Surrogate-model predictions for real and hypothetical materials:

Calculations on migration of the Ir interstitial in TaIrGa intermetallic (Pnma, no. 62) (path: the easiest) with ML-r²SCAN on a learned potential's paths yield a migration energy of 1.01 eV.
With ML-r²SCAN+rVV10 on a learned potential's paths, we obtain for vacancy-mediated Al self-diffusion in Na$_2$Mg$_2$Sc$_3$Al$_5$As$_{10}$ (Cm, no. 8) (ion charge: 3, path: the easiest) a migration energy of 1.13 eV.
Calculations on Ni migration by the vacancy mechanism in NiAl (P63/mmc) (path: the easiest) with ML-r²SCAN on a learned potential's paths yield a migration energy of 1.55 eV.
With ML-r²SCAN on a learned potential's paths, we obtain for vacancy-mediated Po self-diffusion in CaPoO$_3$ (R$\bar{3}$, no. 148) (ion charge: 2, path: the easiest) a migration energy of 2.10 eV.